Estimates for ideal, clean interfaces

Ge3N4(10-10) with a Ni3Ge(110) overlayer | surrogate r2SCAN+rVV10 (remark: this method failed a lab check: work of separation) | separation work 3.03 J/m²
interface between K(110) and W2C(111) (ζ-Fe2N structure) | surrogate r2SCAN+rVV10 (remark: this method has passed no lab check, and failed one on pairs that react) | ideal work of separation (W_sep) 1.08 J/m²